Rough figures, taken from calculations and perturbed at random

α-quartz SiO₂, migration of the iron interstitial, charge state +1, unpaired electrons: 3 | approximate r2SCAN meta-GGA | migration barrier (along [0 0 1]) 0.15 eV
monoclinic HfO₂, magnesium–nitrogen defect pair (Mg(Hf)–N(O)) | approximate HSE06 hybrid DFT (remark: Mg_Hf–N_O(+3) has rearranged away from the named sites; the host may rearrange around N_O(+3)) | binding energy (positive if they attract) (Mg_Hf(0) + N_O(+3) → Mg_Hf–N_O(+3)) 3.18 eV
diamond cubic Si, aluminum–tin defect pair (Al(Si)–Sn(Si)) | approximate HSE06 hybrid DFT | binding energy (positive if they attract) (Al_Si(-1) + Sn_Si(0) → Al_Si–Sn_Si(-1)) -0.01 eV
4H-SiC (No. 186), phosphorus–vacancy defect pair (P(Si)–V(Si)) | approximate HSE06 hybrid DFT (remark: P_Si–v_Si can rearrange into a lower defect) | transition level above valence band (0/-1) 1.46 eV
ordered Hf₀.₅Zr₀.₅O₂ (No. 7), tungsten–hydrogen defect pair (W(Hf)–Hᵢ), an ordered alloy | approximate HSE06 hybrid DFT (remark: some electrons of W_Hf–H_i(-3) may be the host's own) | transition level above valence band (-2/-3) 5.02 eV
wurtzite GaN (P63mc), As on N's site next to Mn on Ga's site | approximate HSE06 hybrid DFT | binding energy (positive if they attract) (between neutral defects) 0.52 eV
molybdenite (MoS₂) (No. 194), phosphorus–phosphorus defect pair (P(S)–P(S)) | approximate HSE06 hybrid DFT (remark: P_S–P_S(0) has its parts in two layers) | binding energy (positive if they attract) (P_S(-1) + P_S(-1) + 2 h⁺ → P_S–P_S(0)) 0.28 eV
ZnS (F-43m), Na migration by the vacancy mechanism, zinc-blende, on Zn's site, paired with a vacancy of Zn, charge -3 | approximate HSE06 hybrid DFT (remark: The guest and the vacancy have formal charges of one sign, so they may repel, and be kept together only by the definition; In r2SCAN a form with the empty site further from the guest, or the host further rearranged, lies up to 0.3 eV below the lowest compact form; The r2SCAN search in 216 sites also met a path whose top is at only about 0.9 eV) | migration barrier (in all three dimensions) 1.62 eV
sapphire (Al₂O₃), lanthanum–vacancy defect pair (La(Al)–V(Al)) | approximate HSE06 hybrid DFT (remark: La_Al–v_Al(0) can rearrange into a lower defect; the host may rearrange around La_Al–v_Al(0); La_Al–v_Al can rearrange into a lower defect; v_Al can rearrange into a lower defect) | binding energy (positive if they attract) (La_Al(0) + v_Al(0) → La_Al–v_Al(0)) 2.48 eV
beta-Si₃N₄, oxygen–oxygen defect pair (O(N)–O(N)) | approximate HSE06 hybrid DFT (remark: the host may rearrange around O_N–O_N(-2); some electrons of O_N–O_N(-3) may be the host's own) | transition level below conduction band (-2/-3) 0.62 eV
bixbyite Y₂O₃, migration of the nickel interstitial, charge state 0 | approximate r2SCAN meta-GGA | migration barrier (in all three dimensions) 1.21 eV
LiTaO3 (R3c), Ar migration by the interstitial mechanism, rhombohedral, charge 0 | approximate r2SCAN meta-GGA | migration barrier (in all three dimensions) 2.55 eV